Estimated by a model fitted to DFT

* P6/mmm LaCu2(0001) on Pnma Sb2S3(100): ML-estimated r2SCAN+rVV10 (remark: this method failed a lab check: work of separation) work per unit area to separate the interface into two free surfaces 2.49 J/m^2
* hexagonal Mg(10-11) on a hexagonal ThNi2(10-10) substrate: ML-estimated r2SCAN+rVV10 work per unit area to separate the interface into two free surfaces 2.87 J/m^2
* cubic LaBi(100) on a cubic GaN(110) substrate: ML-estimated r2SCAN+rVV10 (remark: this method failed a lab check: work of separation) work per unit area to separate the interface into two free surfaces 1.73 J/m^2
* R-3m Sb2Te2Se(0001) on F-43m ZnTe(111)A: ML-estimated r2SCAN+rVV10 work per unit area to separate the interface into two free surfaces 0.32 J/m^2
* orthorhombic YAlO3(001) on an orthorhombic Si2N2O(100) substrate: ML-estimated r2SCAN+rVV10 work per unit area to separate the interface into two free surfaces 3.63 J/m^2
* tetragonal FePt(100) on a tetragonal FePd(001) substrate: ML-estimated r2SCAN+rVV10 work per unit area to separate the interface into two free surfaces 5.48 J/m^2
* Pm-3m ThTe(110) on I4/mmm Mn3Ga(001): ML-estimated r2SCAN+rVV10 work per unit area to separate the interface into two free surfaces 2.36 J/m^2
* cubic NbIr3(111) on a hexagonal K3As(0001) substrate: ML-estimated r2SCAN+rVV10 (remark: this method failed a lab check: work of separation) work per unit area to separate the interface into two free surfaces 1.35 J/m^2
* tetragonal MgF2(110) on a cubic NaI(110) substrate: ML-estimated r2SCAN+rVV10 work per unit area to separate the interface into two free surfaces 0.75 J/m^2
* cubic Ba2MgWO6(100) on a cubic CaS(100) substrate: ML-estimated r2SCAN+rVV10 work per unit area to separate the interface into two free surfaces 1.55 J/m^2
* rhombohedral LaAlO3(10-14) on an orthorhombic Rb2ZnCl4(010) substrate: ML-estimated r2SCAN+rVV10 work per unit area to separate the interface into two free surfaces 0.78 J/m^2
* tetragonal SnO2(110) on a tetragonal SrHBr(001) substrate: ML-estimated r2SCAN+rVV10 work per unit area to separate the interface into two free surfaces 0.57 J/m^2
* hexagonal TaSi2(0001) on an orthorhombic RbO(001) substrate: ML-estimated r2SCAN+rVV10 (remark: this method failed a lab check: work of separation) work per unit area to separate the interface into two free surfaces 0.41 J/m^2
* hexagonal NbN(10-10) on a tetragonal BaTe2(100) substrate: ML-estimated r2SCAN+rVV10 (remark: this method failed a lab check: work of separation) work per unit area to separate the interface into two free surfaces 0.64 J/m^2
* cubic ZnS(110) on a tetragonal CuInTe2(110) substrate: ML-estimated r2SCAN+rVV10 work per unit area to separate the interface into two free surfaces 0.21 J/m^2
* cubic YZn(100) on a cubic Nb(100) substrate: ML-estimated r2SCAN+rVV10 work per unit area to separate the interface into two free surfaces 3.29 J/m^2